Machine-learning estimates, not calculations

Fm-3m Co2MnGe(100) on Fd-3m LaRh2(111); ML-predicted r²SCAN+rVV10; interface separation energy: 3.23 J m⁻²
ZrNi$_{3}$(10$\bar{1}$0) [P6$_{3}$/mmc]/LaS(100) [Fm$\bar{3}$m]; ML-predicted r²SCAN+rVV10; interface separation energy: 2.42 J m⁻²
Cu(111) in contact with TiO2-terminated BaTiO$_{3}$(001); ML-predicted r²SCAN+rVV10 (remark: this method failed a lab check: a work of adhesion's change between two substrates); work of interfacial separation per unit area: 1.17 J m⁻²
BaZnOS(110) [Cmcm]/AgGaTe$_{2}$(101) [I$\bar{4}$2d]; ML-predicted r²SCAN+rVV10; interface separation energy: 1.1 J m⁻²